Approximate values from a learned model for materials that may not exist

hexagonal CsHgCl₃ (space group P6₃/mmc); ML-HSE; real part of the refractive index 1.79
monoclinic indium antimonate (space group C2/m); ML-r²SCAN; real part of the refractive index 1.98
orthorhombic Cs₄K₆Ge₂BiP₅ (space group Ima2); ML-HSEsol, of the electrons alone, at long wavelengths; real part of the refractive index 2.36
rhombohedral SrCaTeS (space group R3m); ML-HSE; real part of the refractive index 2.25
rhombohedral NaBiO₂ (space group R-3m); ML-r²SCAN; real part of the refractive index 2.27
monoclinic RaCuScSe₃ (space group P2₁); ML-HSE; real part of the refractive index 2.61
K2TaNbO6 (space group R3); ML-HSE06, of the electrons alone, at long wavelengths; real part of the refractive index 1.93
LiMnI3 (space group C2/m); ML-HSE; real part of the refractive index 1.96
orthorhombic SnP₂O₆F₂ (space group Cmm2); ML-HSE; real part of the refractive index 1.536
Gd8V2ZnHgW2O28 (space group P-1); ML-HSE; real part of the refractive index 2.11
monoclinic Ca₂HfZrW₂O₁₂ (space group C2); ML-r²SCAN; real part of the refractive index 2.05
triclinic AgNbS₄ (space group P1); ML-HSE; real part of the refractive index 2.74
triclinic Bi₂As₂O₅S (space group P-1); ML-r2SCAN, of the electrons alone, at long wavelengths; real part of the refractive index 2.40
Sr4AlRuO8 (space group Cccm); ML-HSE; real part of the refractive index 2.10
CrMo3O12 (space group P-1); ML-r2SCANh, of the electrons alone, at long wavelengths; real part of the refractive index 2.20
trigonal strontium magnesium niobate (space group P-3m1); ML-r²SCAN; real part of the refractive index 2.07
hexagonal SrFeAsO (space group P6₃mc); ML-HSE; real part of the refractive index 2.78
monoclinic Dy(OH)₂Cl (space group P2₁/m); ML-r2SCAN, of the electrons alone, at long wavelengths; real part of the refractive index 1.82
orthorhombic BaPbHf₂Se₂S₄ (space group Pmn2₁); ML-HSEsol, of the electrons alone, at long wavelengths; real part of the refractive index 2.87
orthorhombic Ca₃Zn₂O₅ (space group Pmn2₁); ML-r²SCAN; real part of the refractive index 1.94
orthorhombic calcium selenate (space group Cmce); ML-HSE; real part of the refractive index 1.646
triclinic molybdenum(VI) oxide (space group P-1); ML-r2SCAN, of the electrons alone, at long wavelengths; real part of the refractive index 2.28
rhombohedral MgV₃O₇ (space group R-3); ML-r2SCAN+U; real part of the refractive index 2.06
triclinic Ba₃(BiO₃)(AsO₄) (space group P1); ML-r²SCAN; real part of the refractive index 1.90